Estimates from a network trained on simulations for possibly hypothetical materials (not first-principles results)

Ta5InSb2 in I4/mcm, (112) surface by ML-r2SCAN+rVV10 → work function 4.06 eV
Ga4CuPd4Au3 in #29, (210)-oriented surface by ML-r²SCAN → work function 4.74 eV
V18SiGe2Pd2Rh in #166, (01-12)-oriented surface by ML-r²SCAN → work function 4.16 eV
Nd5NTe4 in P21/m, (101) surface by ML-r²SCAN → work function 3.04 eV
YPu4O10 in I4/m, (210) surface by ML-r²SCAN → work function 4.80 eV
HfTa2Cu in #129, (103)-oriented surface by ML-r²SCAN → work function 4.31 eV
HfNi3Si2 in P63/mmc, (10-12) surface by ML-r²SCAN → work function 4.36 eV
Nb2CuAl3 in #166, (01-12)-oriented surface by ML-r2SCAN+rVV10 → work function 4.24 eV
PdCu4Ag in #216, (331)-oriented surface by ML-r²SCAN → work function 4.54 eV
BaCu2As2 in #139, (116)-oriented surface by ML-r²SCAN → work function 3.58 eV
SrFe2Ge2 in #139, (114)-oriented surface by ML-r²SCAN → work function 3.47 eV
PtVCo in #8, (010)-oriented surface by ML-r²SCAN → work function 4.70 eV